According to ML-r2SCAN+rVV10, C3H10SbN3S in P-1 has a DOS effective mass md* of the conduction band of 3.4 m0. At the ML-r2SCAN+U level, Cu4WN6O22 in P21/c shows a DOS effective mass md* of the conduction band of 13.5 m0. According to ML-r2SCAN meta-GGA, BaB4O7 in Pmn2_1 has a DOS effective mass md* of the conduction band of 3.1 m0. At the ML-r2SCAN meta-GGA level, silver gold fluoride (AgAuF4) in Cc shows a DOS effective mass md* of the conduction band of 6.9 m0. At the ML-r2SCAN meta-GGA level, BaNa2H3F in Pbam shows a DOS effective mass md* of the conduction band of 1.37 m0. At the ML-r2SCAN+U level, monoclinic CrPbO4 shows a DOS effective mass md* of the conduction band of 4.6 m0. At the ML-r2SCAN+rVV10 level, Sm(SH)2I in P2_1/m shows a DOS effective mass md* of the conduction band of 1.00 m0. At the ML-r2SCAN+rVV10 level, BiHgSeS4 in C2/m shows a DOS effective mass md* of the conduction band of 1.11 m0. According to ML-r2SCAN meta-GGA, gallium niobium oxide (GaNbO4) in C2/m has a DOS effective mass md* of the conduction band of 4.1 m0. According to ML-r2SCAN meta-GGA, Rb2Ag(CO3)2 in P-1 has a DOS effective mass md* of the conduction band of 7.4 m0. According to ML-r2SCAN meta-GGA, CaTc(BO3)2 in R-3 has a DOS effective mass md* of the conduction band of 6.4 m0. According to ML-r2SCAN+rVV10, Ge16H13Cl2N3S in C2/c has a DOS effective mass md* of the conduction band of 1.62 m0. According to ML-r2SCAN meta-GGA, Y7V8AsO32 in I-4 has a DOS effective mass md* of the conduction band of 6.0 m0. According to ML-r2SCAN+U, SrMn3(SO3)4 in R32 has a DOS effective mass md* of the conduction band of 4.0 m0. According to ML-r2SCAN meta-GGA, KThP3O10 in P2_12_12_1 has a DOS effective mass md* of the conduction band of 28 m0. According to ML-r2SCAN+rVV10, calcium copper fluoride (Ca3Cu2F8) in C2/m has a DOS effective mass md* of the conduction band of 0.69 m0.